# Output of a DFT surrogate for known or invented materials (not simulated directly)

[ML-r2SCAN+rVV10] a-Si0.53S0.41Te0.06 (remark: a learned potential made the glass): per-atom formation energy = -0.29 eV/atom
[ML-r2SCAN+rVV10] amorphous Co69Ge31 oxide (remark: a learned potential made the glass): per-atom formation energy = -1.72 eV/atom
[ML-r2SCAN+rVV10] a-Y0.38H0.38Ca0.24 (ρ = 2.139 g/cm³) (remark: a learned potential made the glass): per-atom formation energy = -0.39 eV/atom
[ML-r2SCAN+rVV10] amorphous hafnium lanthanum oxynitride (Hf0.97La0.03O1.595N0.26) (remark: a learned potential made the glass): per-atom formation energy = -3.44 eV/atom
[ML-DFT (r2SCAN)] a-Fe0.49Si0.24P0.17Co0.1 (remark: a learned potential made the glass): per-atom formation energy = -0.13 eV/atom
[ML-r2SCAN+rVV10] a-Zn0.79Ga0.11Sn0.1Ox (remark: a learned potential made the glass): per-atom formation energy = -1.63 eV/atom
[ML-r2SCAN+rVV10] a-Ba0.52Hf0.25Y0.15Ti0.08O1.41 (remark: a learned potential made the glass): per-atom formation energy = -3.43 eV/atom
[ML-r2SCAN+rVV10] amorphous Si65B32Ti3 oxide (remark: a learned potential made the glass): per-atom formation energy = -2.86 eV/atom
[ML-r2SCAN+rVV10] a-Ti0.53Zr0.47Ox (remark: a learned potential made the glass): per-atom formation energy = -3.48 eV/atom
[ML-r2SCAN+rVV10] a-Si0.73H0.21O0.06 (ρ = 2.207 g/cm³) (remark: a learned potential made the glass): per-atom formation energy = -0.04 eV/atom
[ML-DFT (r2SCAN)] Co0.43Fe0.26B0.2Hf0.11 metallic glass (remark: a learned potential made the glass): per-atom formation energy = -0.07 eV/atom
[ML-r2SCAN+rVV10] amorphous carbon-nitrogen (70 at.% C and 30 at.% N, ρ = 1.821 g/cm³) (remark: a learned potential made the glass): per-atom formation energy = 0.19 eV/atom
[ML-r2SCAN+rVV10] a-Si0.49Ta0.45La0.06O2.19 (remark: a learned potential made the glass): per-atom formation energy = -3.03 eV/atom
[ML-r2SCAN+rVV10] a-Ta0.93Hf0.07Ox (remark: a learned potential made the glass): per-atom formation energy = -3.07 eV/atom
[ML-r2SCAN+rVV10] a-In0.43S0.36Se0.21 (remark: a learned potential made the glass): per-atom formation energy = -0.61 eV/atom
[ML-r2SCAN+rVV10] a-Te0.95P0.05 (remark: a learned potential made the glass): per-atom formation energy = 0.15 eV/atom